Crystal  Space group  System  Functional  Result
Rb2ReN3  Cmcm  -  ML-r2SCAN shifted to the HSE06 gap  n (E ∥ c, λ = 589 nm) 2.75
orthorhombic barium cerium sulfide (BaCe2S4)  Pnma  absolute temperature 300 K  ML-r2SCAN+U  median MFP of heat-carrying phonons 28.4 nm
CrGa3Co28Ni14Mo2  Pm  -  ML-r²SCAN  ratio of bulk modulus to shear modulus 2.14
Rb2TeAs3Br9  Cc  -  ML-r2SCAN+rVV10  net magnetic moment μ 0.000 μ_B/atom